Values estimated by a neural network for materials that may not exist (not simulated directly):

Pm-3m LuMg(100) on R-3m Bi2Se3(0001) was studied in ML-r2SCAN+rVV10 with HSE06 band edges (remark: this method failed a lab check), where its n-SBH equals -0.51 eV. Within ML-DFT-r2SCAN, Fe2VCuN (P4/mmm) is found to have a ΔH$_{f}$ of -0.23 eV/atom. The (210) face of TlScAl$_{4}$CSe$_{6}$ (F-43m) was studied in ML-r2SCAN+rVV10, where its surface formation energy equals 0.78 J m⁻². A neutral N vacancy in Hf$_{6}$Ta$_{19}$C$_{21}$N$_{6}$ (P-31m) (N-rich) was studied in ML-DFT-r2SCAN, where its formation enthalpy equals 1.55 eV. Within ML-DFT-r2SCAN, Ir3GaBiPb3O14 (R-3m) is found to have a K$_{0}$ of 168 GPa. the a-Al$_{2}$O$_{3}$/crystalline Sc$_{3}$Ru interface was studied in ML-DFT-r2SCAN (remark: a learned potential made the glass), where its rigid work of separation equals 4.34 J m⁻². Within ML-r2SCAN+rVV10, K2Na3GaI6 (C2/m) is found to have a predicted band gap of 3.46 eV. Within ML-DFT-r2SCAN, Y$_{3}$ZnN (Pm-3m) is found to have an unscreened plasma frequency of 1.30 eV. Within ML-r2SCAN+rVV10, InAl3Sb4 (P-43m) is found to have a ΔH$_{f}$ of -0.21 eV/atom. Ni$_{5}$HgSr (P4/mmm) was studied in ML-DFT-HSE06, where its predicted band gap equals 0.00 eV. fcc Al(111) deposited on hexagonal InGaO$_{3}$(0001) was studied in ML-r2SCAN+rVV10 with HSE06 band edges (remark: this method failed a lab check), where its n-SBH equals -0.38 eV. Within ML-HSE06 with spin–orbit coupling, the GaSb$_{0.5}$As$_{0.5}$/Ga$_{0.0625}$In$_{0.9375}$P heterojunction on a (001) InP substrate (remark: this method failed a lab check) is found to have a VBO (first layer relative to the second layer) of 0.80 eV.